Approximate values from a learned model (not simulated directly).

We ran ML-r²SCAN+rVV10 on monoclinic ScCeRb2Se4 (P2/m) and found that its estimated band gap is 0.60 eV. When the (100) tetragonal SmOF surface (P4/nmm) (from the bulk band edges) is calculated with ML-r²SCAN (remark: 4f levels left out), the ionization potential (IP) is 5.46 eV. When orthorhombic Sn4PtBa (Cmcm) is calculated with ML-r²SCAN, the rigidity modulus is 22.7 GPa. We ran ML-r²SCAN+U on a learned potential's paths on Sr interstitial migration in hexagonal Bi4MnSrNa2O10 (P63/mmc) (ion charge: 2, path: the easiest) and found that its activation energy for migration is 0.86 eV. When the Ga0.0625In0.9375As/Al0.375In0.625As interface, (001) orientation, at the in-plane lattice constant of AlP is calculated with ML-HSE06 with spin–orbit coupling (remark: this method failed a lab check), the valence band offset of In0.9375Ga0.0625As with respect to In0.625Al0.375As is 0.31 eV. We ran ML-r²SCAN+U on a learned potential's paths on V_La migration in monoclinic ZnLaO3 (P21/c) (ion charge: 3, path: the easiest) and found that its activation energy for migration is 2.49 eV. When the amorphous Ca0.6Hf0.4O1.4/4H-SiC interface is calculated with ML-r²SCAN with hybrid band edges (remark: a learned potential made the glass; this method failed a lab check), the conduction-band offset ΔE_c (Ca0.6Hf0.4O1.4 relative to 4H-SiC) is 0.06 eV. We ran ML-r²SCAN on the (112) monoclinic W2LaTlO8 surface (C2/c) and found that its ionization potential (IP) is 6.89 eV.